This document contains no calculations or measurements, only machine-learned estimates of what each named method would give. Some random noise has been added.

When the (S_O + Se_O) complex in monoclinic zirconium(IV) oxide is treated with estimated HSE06 hybrid DFT, the pair binding energy (energy cost of separating the pair) for neutral defects is -0.1 eV.
Entry for a F–S defect pair (Fᵢ–S_O) in rutile TiO₂ (P4₂/mnm): estimated HSE06 hybrid DFT binding energy (positive if they attract) (between neutral defects) = 1.4 eV.
Modelling the copper-cobalt pair (Cu$_{Sn}$–Co$_{i}$) in rutile SnO$_2$ with estimated HSE06 hybrid DFT, one finds that the E$_b$ (isolated defects minus complex) for neutral defects is 3.54 eV.
The estimated r2SCAN meta-GGA prediction for the interfacial dopant segregation energy of a single Zn interstitial in the interfacial region of TiGe2/Si(111) (remark: an idealized interface) is -2.27 eV.
Density functional theory with estimated r2SCAN+rVV10 puts the relaxed work of separation (cost per unit area of detaching the film, with the impurity on the more favourable face) for Rh(001) in contact with ThO2(111) across an interface containing Mn at a dose of 6.5e14 cm^-2 (remark: this method failed a lab check: a work of adhesion's change between two substrates) at 1.81 J m-2.
Next is a monovacancy with one Mg and two Te substituted in its first shell in Si (remark: all defects neutral), where estimated HSE06 hybrid DFT puts the cumulative binding energy at 7.8 eV.
Property: impurity-modified work of separation; system: Ir(111) on Pd2Si(0001) with 12.9 atoms/nm² of O between them (remark: this method has passed no lab check, and failed one on pairs that react); estimated r2SCAN+rVV10 value: about 2.1 J m-2.
Estimated HSE06 hybrid DFT | a vacancy–tungsten defect pair ($\mathrm{Vac_{Sn}}$–$\mathrm{W_{Sn}}$) in rutile tin dioxide | E$_{bind}$ (neutral pair from neutral constituents, > 0 is attractive) | 3.2 eV
Within the estimated r2SCAN meta-GGA approximation, the dopant segregation energy for an interface between HfZn2 (relaxed from COD 7221109) and Si(110) containing interstitial Ag (remark: an idealized interface) takes the value -2.77 eV.
Estimated r2SCAN meta-GGA puts the dopant segregation energy (best interface site relative to the semiconductor interior, negative if the interface is preferred) for Sn on a host lattice site at the buried interface of HfZn2 (relaxed from COD 7221109)-covered Si(110) (remark: an idealized interface) at -0.4 eV.
